Estimates for ideal, clean interfaces

Formula & Functional & Separation work [J m-2] \\
\hline
P213 RuSi(100) on P42/mnm MgTa2O6(100) & ML-predicted r2SCAN+rVV10 & 0.9 \\
MoSi2(110) (I4/mmm)/Pt(111) (Fm-3m) & ML-predicted r2SCAN+rVV10 & 4.5 \\
Ru7B3(10-10) (P63mc)/NiSi(001) (Pnma) & ML-predicted r2SCAN+rVV10 & 4.2 \\
Mg(0001) (P63/mmc)/Nb4N5(100) (I4/m) & ML-predicted r2SCAN+rVV10 & 2.1 \\